All results below come from a machine-learned surrogate that estimates what the named method would give; none is a calculation or measurement. Some random noise has been added.

If ML-HSE06 is used for Si substituting for S directly beside Cl at a site normally held by S in zinc-blende ZnS, the resulting binding energy (drop in energy from two distant neutral defects to one neutral pair) is about 2.7 eV.
According to ML-r2SCAN, the segregation energy (minimum dopant energy over interface sites minus its energy within the semiconductor) for an extra Mn atom between lattice sites at the plane of contact between ScSi and SiGe(001) (remark: an idealized interface) equals -2.7 eV.
The predicted binding energy (neutral pair relative to its separate neutral parts, positive if bound) for an extra Pd atom between lattice sites with a single Mo atom replacing Zn as its nearest neighbour in wurtzite ZnO, using ML-HSE06, is 1.3 eV.
Next is Nb(110) on Zr-ended CaZrO3(010) (orthorhombic perovskite structure) with B at an areal density of 6.2 nm^-2 between them (remark: this method failed a lab check: a work of adhesion's change between two substrates), where ML-r2SCAN+rVV10 puts the work of separation (relaxed, with the impurity staying on whichever surface gives the lower energy) at 1.93 J/m2.
ML-HSE06 predicts the neutral complex binding energy for the B-on-Si substitution and an interstitial Co atom in adjacent positions in the SiGe lattice to be about 1.2 eV.
For In(101) on NaF(001) (rock salt structure) with 11.3 atoms/nm² of F between them (remark: not checked against measurements), the ML-r2SCAN film-substrate work of separation (including relaxation, with the impurity remaining on the surface where it is more stable) is 0.7 J/m2.
Going by ML-HSE06, the pair stabilization energy (energy saved by combining two neutral defects into a neutral complex) for F at an interstitial site directly beside In on the Zn sublattice in ZnTe should be about 2.90 eV.
We report the ML-HSE06 neutral-state binding energy for the H interstitial adjacent to a single Sc atom replacing B in BN (P63/mmc) as about 1.91 eV.
Q: What is the ML-HSE06 association energy (energy released on pairing, with all species neutral) for the first-neighbour pair formed by Ag on the Si sublattice and an extra Mn atom between lattice sites in Si? A: 1.8 eV.
ML-r2SCAN+rVV10 puts the work of separation for the Pd(111)/baddeleyite-type ZrO2(111) junction incorporating 1.2e15 C atoms per square centimetre (remark: this method failed a lab check: a work of adhesion's change between two substrates) at about 0.3 J/m².
Based on ML-HSE06, the binding energy (energy released when two neutral defects form a neutral pair) for an extra Mn atom between lattice sites and a single Ga atom replacing Si in adjacent positions in the SiGe, ordered as zinc blende (the real alloy is random) lattice is estimated at about 1.35 eV.
The short answer is that the ML-HSE06 pair stabilization energy (energy saved by combining two neutral defects into a neutral complex) for Mg on a host lattice site paired with a substitutional Ta atom at nearest-neighbour distance in germanium is about 1.7 eV.
We report the ML-r2SCAN relaxed film-substrate work of separation for β-YF3-type YF3(010) coated with Nb(110), with 3.6e14 atoms/cm² of B at the boundary (remark: not checked against measurements) as 0.0 J/m².
The short answer is that the ML-r2SCAN+rVV10 relaxed work of adhesion for a layer of Nb(110) on a substrate of SrO-ended cubic perovskite-type SrTiO3(001) with S at 2/3 monolayer coverage sandwiched between them (remark: this method failed a lab check: a work of adhesion's change between two substrates) is about 0.6 J/m².
We consider B on the Si sublattice located at the SiGe(001)/Hf5Ge3 (Mn5Si3 type) boundary (remark: an idealized interface), for which the ML-r2SCAN segregation energy is -1.08 eV.
In the ML-HSE06 description of the vacancy-dopant cluster BeMg2V in silicon (remark: all defects neutral), the total binding energy is 5.2 eV.
